Ni10Ge3Ir5Au18 in P2/c, #13 was studied in ML-r2SCAN meta-GGA, where its colour CIELAB (L*) equals 82.3.

Hf5TaPt4 in P4/m, #83 was studied in ML-r2SCAN meta-GGA, where its colour CIELAB (L*) equals 80.0.